Rough figures, taken from calculations and perturbed at random

## m-HfO2, first-neighbour pair formed by one Ca atom in place of a host Hf atom and the Nb_Hf substitutional defect
approximate HSE06 results
remark: the host may rearrange around Ca_Hf–Nb_Hf(+1); the host may rearrange around Ca_Hf(0)
binding energy (positive if they attract) (Fermi level at the host's own trapped hole's level): -0.01 eV

## wurtzite GaN, Li_Ga substitutional defect as a nearest neighbour of the In_Ga substitutional defect
approximate HSE06 results
binding energy (positive if they attract) (In_Ga(0) + Li_Ga(-2) → In_Ga–Li_Ga(-2)): 0.46 eV